{"formula": "La3GdNi5H13", "sg": "I4/mmm", "xc": "ML-r²SCAN", "ΔEf [eV atom⁻¹]": -0.51}
{"formula": "NaTa(SeO4)2", "sg": "C2/m", "xc": "ML-r²SCAN", "electron effective mass [m₀]": 1.39}
{"formula": "Ta2Ni on AlP(110)", "xc": "ML-r²SCAN", "specific interface energy γi [J/m2]": 0.92}
{"formula": "SrZr0.75Ti0.25O3/La0.5Bi0.5InO3 on PbHfO3(001)", "xc": "an ML model of a dielectric-dependent hybrid+SOC", "remark": "this method failed a lab check", "barrier height for holes going from SrZr0.75Ti0.25O3 to La0.5Bi0.5InO3 [eV]": -0.86}
{"formula": "K2Ho2In9NiAu6", "sg": "Cmcm", "xc": "ML-GGA-PBEsol", "ρ(300 K) [μΩ cm]": 30.1}
{"formula": "Pnma GdGaO3(001) on I-42m Cu2ZnSiTe4(001)", "xc": "ML-r2SCAN+rVV10 with HSE06 band edges", "remark": "4f levels left out", "barrier height for holes going from GdGaO3 to Cu2ZnSiTe4 [eV]": -3.17}
{"formula": "MgCd7O8", "sg": "F-43m", "case": "Cd-on-O antisite (CdO)", "xc": "ML-r2SCAN with HSE06 band edges", "remark": "further charges may be stable", "(0/1+) charge transition level above the VBM [eV]": 1.46}
{"formula": "a-Ge9Si20Se71 (at.%)", "xc": "ML-r2SCAN+rVV10", "remark": "a learned potential made the glass", "E-modulus [GPa]": 12.0}
{"formula": "amorphous Th0.9Er0.1O1.95/4H-SiC stack", "xc": "ML-r2SCAN with hybrid band edges", "remark": "a learned potential made the glass; this method failed a lab check; 4f levels left out", "electron injection barrier [eV]": 0.63}
{"formula": "Ga7AlO12", "sg": "P-1", "case": "interstitial Ne atom (Ne_i)", "xc": "an ML model of the study of a defect (r2SCAN, against HSE06's band edges)", "remark": "further charges may be stable", "E_f(defect) at EF = (EV + EC)/2 for the most favorable chemical potentials [eV]": 2.88}
{"formula": "amorphous Hf0.5Zr0.5O1.45N0.36/GaN stack", "xc": "ML-r2SCAN with hybrid band edges", "remark": "a learned potential made the glass; this method failed a lab check", "electron injection barrier [eV]": 1.01}
{"formula": "Li4GeS4", "sg": "Pnma", "xc": "ML-r2SCAN+rVV10", "bulk modulus B [GPa]": 36.0}
{"formula": "amorphous Ta77Mo23 oxide", "xc": "ML-r2SCAN+rVV10", "remark": "a learned potential made the glass", "dens. [g/cm3]": 6.75}
{"formula": "CuMgV2O6", "sg": "C2221", "case": "(011) surface", "xc": "ML-r2SCAN+U", "VBM depth below vacuum [eV]": 5.48}
{"formula": "Y2NbO5", "sg": "P-1", "case": "substitutional W on the Nb site (WNb)", "xc": "ML-HSE", "remark": "further charges may be stable", "(1−/0) charge transition level above the VBM [eV]": 1.96}
{"formula": "Sc4GeSe3", "sg": "Cmmm", "xc": "ML-r²SCAN", "predicted bandgap energy [eV]": 0.00}
{"formula": "hexagonal Re(0001) on top of Ruddlesden-Popper Ba2ZrS4(001)", "xc": "ML-r2SCAN+rVV10", "remark": "this method failed a lab check", "work of separation W_sep [J/m2]": 1.43}
{"formula": "crystalline Os3Ru/amorphous HfO2", "xc": "ML-r²SCAN", "remark": "a learned potential made the glass; this method failed a lab check", "effective work function (EWF) [eV]": 4.58}
{"formula": "a-HfO2–In2O3–TiO2 (67.1 mol% HfO2, 15.6 mol% In2O3, 17.3 mol% TiO2)", "xc": "ML-r2SCAN with HSE06's shift", "remark": "a learned potential made the glass; this method failed a lab check", "predicted Tauc gap [eV]": 4.23}
{"formula": "ZnMnAl4Te8", "sg": "P1", "xc": "ML-HSE", "electronic part of the relative permittivity (εel)": 6.97}
{"formula": "amorphous Sb69La17Sc14 oxynitride with 34% N", "xc": "ML-r²SCAN", "remark": "a learned potential made the glass", "predicted Eg including tail states [eV]": 2.19}
{"formula": "P18H12I5Fe2N6S6", "sg": "R3", "xc": "ML-r2SCAN+rVV10", "predicted bandgap energy [eV]": 0.66}
{"formula": "Pd4Au4Sn", "sg": "I4/mmm", "xc": "ML-r²SCAN", "predicted bandgap energy [eV]": 0.00}
{"formula": "a-HfO2–TiO2–ZrO2 (42 mol% HfO2, 30 mol% TiO2, 28 mol% ZrO2)", "xc": "ML-r2SCAN with HSE06's shift", "remark": "a learned potential made the glass; this method failed a lab check", "predicted Tauc gap [eV]": 4.33}